| formula | symmetry | case | method | remark | result |
|---|---|---|---|---|---|
| Zr3Os on amorphous ZrO2 | - | - | ML-DFT-r2SCAN | a learned potential made the glass | unrelaxed W_ad 3.86 J m-2 |
| (001)-oriented intermetallic Sr6NiRh surface | C2/m, monoclinic | - | ML-DFT-r2SCAN | - | WF 2.58 eV |
| nickel manganese selenide (Ni3MnSe6) | R3, rhombohedral | - | ML-DFT-PBEsol | - | bulk modulus 100 GPa |
| Zn3In3NbSi2O14 | P321, trigonal | C_O | ML-DFT-HSE06 | further charges may be stable | donor level (+/0) above E_v 2.92 eV |
| MgV2B6 | I41/acd | - | ML-DFT-r2SCAN | - | bulk modulus 230 GPa |
| Tl dissolved in Cu at 400 K | - | - | ML-DFT-r2SCAN | - | GB segregation free energy -0.77 eV |
| gallium nitride | P6_3mc, hexagonal | Al_Ga, in the growth regime where the defect forms most readily | ML-r2SCAN with HSE06 band edges | further charges may be stable | formation energy with the Fermi level at midgap -0.02 eV |
| spinel CdSc2S4 | - | - | ML-DFT-r2SCAN | - | hole effective mass m_h* 0.87 m_0 |
| P63/mmc AuSn(0001) on Fddd TiGe2(111) | - | - | ML-r2SCAN+rVV10 | this method failed a lab check | work of separation per unit area 1.77 J m-2 |
| copper gold chromium oxide (CuAuCrO5) | Cmme, orthorhombic | (113) slab | ML-r2SCAN+U | - | surface energy 0.40 J m-2 |
| Ce4Y2Te2O11 | R-3m | - | ML-r2SCAN+rVV10 | - | modulus of rigidity 53 GPa |
| platinum gallium oxide (Pt2Ga2O7) | P42_12, tetragonal | - | ML-DFT-r2SCAN | - | bulk modulus 212 GPa |
| Ni2RuCrRe2O14 | P-31c, trigonal | - | ML-r2SCAN+U+rVV10 | - | bulk modulus 51.2 GPa |
| Na4P4O8N4H4·4H2O | P-1, triclinic | - | ML-DFT-r2SCAN | - | hole effective mass m_h* 15.3 m_0 |
| indium niobium sulfide (InNb2S4) | R-3m, rhombohedral | (01-12) slab | an ML model of the study of adsorption in HSE06+D4 (starting from r2SCAN's structures) | - | energy change on hydrogen adsorption using the HSE06 hybrid functional with Grimme's D4 dispersion -0.51 eV |
| Te0.73Si0.26As0.01 glass | - | - | ML-r2SCAN with HSE06's shift | a learned potential made the glass; this method failed a lab check | estimated Tauc gap 1.04 eV |